Surrogate-model predictions.

At the ML-r²SCAN+rVV10 level, amorphous Zr67Lu33 oxynitride with 50% N (remark: a learned potential made the glass) shows a cation coordination number (mean) of 5.74.